Machine-learned estimates follow: all values approximate what the named method would give, and none is a calculation or measurement. Some random noise has been added.

With exchange and correlation described by surrogate HSE06 hybrid DFT, the binding energy Eb (energy released on pairing) for neutral defects for interstitial B neighboring a substitutional Fe impurity at the Si site in zinc-blende Si0.5Ge0.5 (ordered alloy structure) is 3.5 eV.
With surrogate HSE06 hybrid DFT, the binding energy E_b for neutral pair from neutral constituents (> 0 is attractive) for yttrium at a substitutional site next to calcium at a substitutional site (Y_Si–Ca_Si) in Si is about 2.7 eV.
System: N on Si's site next to Zr on Si's site in zinc-blende SiGe (F-43m, an ordered alloy); functional: surrogate HSE06 hybrid DFT; association energy (neutral defects, positive if bound): 0.7 eV.
The trap binding energy (last interstitial only, all species neutral, positive if trapped) for the complex formed when ruthenium at an interstitial site joins a monovacancy with four Bi substituted in its first shell in Si, according to surrogate HSE06 hybrid DFT, is 1.0 eV.
Within the surrogate HSE06 hybrid DFT approximation, the binding energy of the complex (positive = bound) for neutral pair from neutral constituents for the $\mathrm{N_{Si}}$–$\mathrm{Re_{Si}}$ center in diamond cubic silicon (Fd$\bar{3}$m) takes the value 2.0 eV.
Within surrogate HSE06 hybrid DFT, the binding energy (positive if bound) for neutral defects for the V_Ge–Bi_Ge pair in diamond-cubic germanium comes to about 1.6 eV.
For reference, the surrogate HSE06 hybrid DFT binding energy (positive if they attract) (between neutral defects) for the zinc-nickel pair (Zn_{Si}–Ni_{i}) in zincblende GeSi (F-43m, ordered alloy) is 1.3 eV.
